Machine-learning estimates, not calculations

At the ML-estimated DFT (r2SCAN) level, vacancy-mediated Ta diffusion on the Si sublattice in fluorite-type CoSi2 shows a migration barrier of 2.2 eV. At the ML-estimated hybrid DFT (HSE06) level, Y on Hf's site next to a vacancy of Hf in monoclinic HfO2 [P21/c] shows a binding energy (positive if they attract) (Y_Hf(-1) + v_Hf(+1) → Y_Hf–v_Hf(0)) of 0.67 eV. According to ML-predicted hybrid DFT (HSE06), the (Li_i–Ca_Si) defect complex in α-quartz SiO2 [P3221, #154] has a binding energy (positive if they attract) (between neutral defects) of 7.06 eV. At the ML-estimated hybrid DFT (HSE06) level, the (K_Zr–Fe_Si) defect complex in ZrSiO4 [I41/amd, #141] (remark: shallow levels aren't counted) shows a transition level above valence band (-3/-4) of 2.9 eV. At the surrogate DFT (r2SCAN) level, diffusion of interstitial Fe in diamond-cubic C (q=+1) shows a migration barrier of 1.83 eV. At the ML-hybrid DFT (HSE06) level, the (Se_C–Ge_Si) defect complex in 3C-SiC [F-43m, #216] shows a binding energy (positive if they attract) (between neutral defects) of -0.09 eV. At the estimated hybrid DFT (HSE06) level, the (O_S–Mn_W) defect complex in 2H-WS2 shows a binding energy (positive if they attract) (Mn_W(-1) + O_S(0) → Mn_W–O_S(-1)) of 0.08 eV. According to ML-predicted hybrid DFT (HSE06), the (Fe_Al–Ba_Al) defect complex in α-Al2O3 [R-3c, #167] has a binding energy (positive if they attract) (Fermi level at mid-gap) of 0.44 eV. According to estimated hybrid DFT (HSE06), the (N_i–H_i) defect complex in wurtzite AlN has a binding energy (positive if they attract) (Fermi level at the conduction band's bottom) of -0.71 eV. According to ML-estimated hybrid DFT (HSE06), C on O's site next to Y on Cu's site in Cu2O [Pn-3m] has a binding energy (positive if they attract) (Fermi level at the conduction band's bottom) of 1.17 eV. At the estimated hybrid DFT (HSE06) level, the (Bi_Ge–Ag_Ge) defect complex in diamond-cubic Ge [Fd-3m, #227] shows a binding energy (positive if they attract) (Ag_Ge(-1) + Bi_Ge(+1) → Ag_Ge–Bi_Ge(0)) of 0.61 eV. At the ML-estimated DFT (r2SCAN) level, diffusion of interstitial Ta in zinc-blende ZnTe (q=+2) shows a migration barrier of 1.45 eV. At the surrogate hybrid DFT (HSE06) level, the (Mg_Ga–Li_Ga) defect complex in cubic GaAs shows a binding energy (positive if they attract) (Li_Ga(-2) + Mg_Ga(-1) → Li_Ga–Mg_Ga(-3)) of -0.61 eV. According to ML-hybrid DFT (HSE06), the (v_S–K_Mo) defect complex in 2H-MoS2 has a binding energy (positive if they attract) (between neutral defects) of 1.92 eV. At the ML-estimated hybrid DFT (HSE06) level, C on B's site next to Hf on B's site in BN [F-43m] shows a binding energy (positive if they attract) (Fermi level at mid-gap) of -0.4 eV. According to ML-hybrid DFT (HSE06), the (v_Hf–Ca_Zr) defect complex in ordered Hf0.5Zr0.5O2 [Pc, #7] (an ordered alloy) has a binding energy (positive if they attract) (Ca_Zr(-2) + v_Hf(-4) → Ca_Zr–v_Hf(-6)) of -0.85 eV. According to ML-hybrid DFT (HSE06), the (Na_i–Pd_Si) defect complex in Si-I has a binding energy (positive if they attract) (between neutral defects) of 0.86 eV. At the surrogate DFT (r2SCAN) level, diffusion of interstitial Cd in rhombohedral TaLiO3 (q=0) shows a migration barrier of 0.98 eV. According to ML-hybrid DFT (HSE06), the (Sr_Si–C_N) defect complex in Si2N2O [Cmc21, #36] (remark: shallow levels aren't counted) has a transition level below conduction band (+1/0) of 5.35 eV. According to ML-hybrid DFT (HSE06), interstitial Ni next to interstitial Ni in zinc-blende GaP [F-43m] (remark: shallow levels aren't counted) has a transition level above valence band (+2/+1) of 0.24 eV. At the ML-estimated hybrid DFT (HSE06) level, the (v_Al–Cl_As) defect complex in cubic AlAs shows a binding energy (positive if they attract) (Cl_As(+2) + v_Al(-1) → Cl_As–v_Al(+1)) of 2.09 eV. At the ML-predicted hybrid DFT (HSE06) level, the (Ti_W–Ta_W) defect complex in 2H-WSe2 shows a binding energy (positive if they attract) (Ta_W(-1) + Ti_W(-2) → Ta_W–Ti_W(-3)) of -1.03 eV. According to ML-hybrid DFT (HSE06), the (Fe_Zn–C_S) defect complex in zinc-blende ZnS (remark: shallow levels aren't counted) has a transition level above valence band (+1/0) of 0.52 eV. At the surrogate hybrid DFT (HSE06) level, a complex of a vanadium interstitial and an O interstitial in β-Ga2O3 [C2/m, #12] shows a binding energy (positive if they attract) (O_i(-2) + vanadium_i(+2) → O_i–vanadium_i(0)) of 2.54 eV.